These calculated values have been blurred a little, so none is exact

When C on Al's site next to C on O's site in α-Al2O3 (R-3c) is calculated with approximate HSE06 (remark: a level of C_Al–C_O may be missing), the E$_{bind}$ for C$_\text{Al}^{1+}$ + C$_\text{O}^{1-}$ -> (C$_\text{Al}$–C$_\text{O}$)$^{0}$ (positive = bound) is 4.69 eV.
When a pair made of a phosphorus substitutional on nitrogen and interstitial nitrogen in wurtzite gallium nitride is calculated with approximate HSE06 (remark: P_N–N_i(+5) has rearranged away from the named sites; P_N–N_i(+5) may not be converged; the host may rearrange around P_N–N_i(+5)), the E$_{bind}$ for P$_\text{N}^{1+}$ + N$_\text{i}^{3+}$ + h⁺ -> (P$_\text{N}$–N$_\text{i}$)$^{5+}$ (positive = bound) is 3.28 eV.